Estimates for ideal, clean interfaces

formula & functional & ideal work of separation (W_sep) [J m⁻²] \\
\hline
hexagonal CdS(0001)B/tetragonal BaSe3(100) interface & ML-r2SCAN+rVV10 & 0.7 \\
P6/mmm CoSn(0001) on P63/mmc Ti2GaN(0001) & ML-r2SCAN+rVV10 & 5.1 \\
D03 LaMg3(100)/tetragonal TiAlN2(110) [rock salt (100)] interface & ML-r2SCAN+rVV10 & 1 \\
orthorhombic YGe3(010)/hexagonal FeSn(10-10) interface & ML-r2SCAN+rVV10 & 1.8 \\